Machine-learning estimates, not calculations

α-Al2O3, oxygen interstitial beside a Sb_Al substitution
functional: surrogate HSE06
remark: shallow levels aren't counted
+3/+2 level, VBM-referenced: 0.37 eV

diamond cubic Si, nearest-neighbour pair of a single Cu interstitial and one Pt atom in place of a host Si atom
functional: surrogate HSE06
fixed-charge binding energy for Pt_Si(-1) + Cu_i(0) → Pt_Si–Cu_i(-1): 1.05 eV

β-Si3N4, Re_Si-Zr_Si complex
functional: ML-predicted HSE06
energy released by the reaction Re_Si(-1) + Zr_Si(0) → Re_Si–Zr_Si(-1): 0.8 eV

quartz-type GeO2, complex of lithium at a germanium site and an extra, interstitial fluorine atom
functional: ML-predicted HSE06
binding energy for Li_Ge(-1) + F_i(0) → Li_Ge–F_i(-1): 1.68 eV

C (Fd-3m), single F interstitial directly beside P on the C sublattice
functional: ML-predicted HSE06
complex binding energy, P_C(+1) + F_i(-1) → P_C–F_i(0): 0.97 eV

SnO2 (P42/mnm), 0 state of Pt interstitial, rutile
functional: ML-r2SCAN
long-range migration barrier: 0.78 eV

α-quartz SiO2, Sc on Si's site next to Sn on Si's site
functional: ML-HSE06
remark: shallow levels aren't counted
energy of the 0/-1 transition below the conduction band bottom: 6.07 eV

cubic CaF2, complex of substitutional Mg on the Ca sublattice and interstitial Mn
functional: surrogate HSE06
charge-neutral pair binding energy: 0.46 eV

GaSb (F-43m), vacancy-mediated P_Ga (V_Ga partner) carrying total charge -2, zinc-blende
functional: estimated HSE06
migration barrier: 1.97 eV

MgO (Fm-3m), Mn on Mg's site next to a vacancy of Mg
functional: surrogate HSE06
remark: shallow levels aren't counted
energy of the 0/-1 transition above the valence band top: 2.37 eV

wurtzite GaN (P63mc), Y on Ga's site next to interstitial vanadium (V, which isn't a vacancy)
functional: estimated HSE
binding energy (Y$_\text{Ga}^{×}$ + vanadium$_\text{i}^{••}$ ⇌ (Y$_\text{Ga}$-vanadium$_\text{i}$)$^{••}$, > 0 is attractive): 0.27 eV

rhombohedral LaAlO3, 1NN complex of Se at a site normally held by O with Na occupying one Al site
functional: ML-estimated HSE06
remark: shallow levels aren't counted
energy of the 0/-2 transition below the conduction band bottom: 3.41 eV

3C-SiC, Si vacancy immediately neighbouring a single Sc atom replacing C
functional: ML-HSE06
equilibrium binding energy at the conduction band's bottom: 3.92 eV

Hf0.5Zr0.5O2 in hafnia's polar orthorhombic form, with Hf and Zr in alternate (001) planes, nearest-neighbour pair of the P-on-Hf substitution and substitutional W on the Hf site
functional: surrogate HSE06
remark: shallow levels aren't counted
transition level for +1/-1 relative to the VBM: 4.25 eV

2H-AlN, single Zn atom replacing Al with the Zn-on-Al substitution as its nearest neighbour
functional: ML-estimated HSE06
binding energy for Zn_Al(-1) + Zn_Al(0) → Zn_Al–Zn_Al(-1): 0.26 eV

h-BN (P63/mmc), complex of germanium at a boron site and a Cl_i interstitial
functional: ML-predicted HSE06
pair binding energy for a Fermi level at the valence band's top: -1.01 eV

monoclinic HfO2 (P21/c), C_Hf-Cr_i complex
functional: ML-estimated HSE06
remark: shallow levels aren't counted
transition level above valence band (+1/0): 3.32 eV

ZrO2, interstitial W in charge state 0, monoclinic
functional: ML-predicted r2SCAN
energy barrier for diffusion (excluding formation): 2.77 eV

ceria (CeO2) (Fm-3m), extra, interstitial Ni atom beside an extra, interstitial Li atom
functional: surrogate HSE06
binding energy (positive if they attract) (Li_i(+1) + Ni_i(+3) → Li_i–Ni_i(+4)): -0.16 eV

anatase TiO2, Ga on Ti's site next to Sc on Ti's site
functional: surrogate HSE06
neutral binding energy: 0.6 eV

2H-MoS2 (P63/mmc), 1NN complex of substitutional Al on the Mo site with the Mo vacancy
functional: ML-predicted HSE06
binding energy (positive if they attract) (Al_Mo(-2) + v_Mo(-1) → Al_Mo–v_Mo(-3)): 0.59 eV

BAs (F-43m), interstitial Zr atom carrying total charge +2, zinc-blende
functional: surrogate HSE06
migration barrier: 2.7 eV

TiSi2, Ti-site Br with an adjacent Ti vacancy, C54
functional: ML-predicted r2SCAN
migration barrier: 3.96 eV

bixbyite Sc2O3, O vacancy immediately neighbouring a single Cl interstitial
functional: surrogate HSE06
remark: shallow levels aren't counted
(+1/0) level measured from the valence band maximum: 4.3 eV